Surrogate-model predictions

Within estimated HSE, N at a substitutional site next to a Cu interstitial defect in Ge (germanium) is found to have an association energy for N_Ge (q = -1) + Cuᵢ (q = +1) → (N_Ge–Cuᵢ) (q = 0) (positive = bound) of 1.11 eV.
Within estimated HSE, a substitutional Hf impurity at the Ga site next to a substitutional Na impurity at the Ga site in GaN (gallium nitride) is found to have an association energy for Hf_Ga (q = +1) + Na_Ga (q = -2) → (Hf_Ga–Na_Ga) (q = -1) (positive = bound) of 1.09 eV.
Within estimated HSE, Fe on Hf's site next to S on O's site in monoclinic HfO2 [P21/c] is found to have an association energy for neutral defects (positive = bound) of 1.97 eV.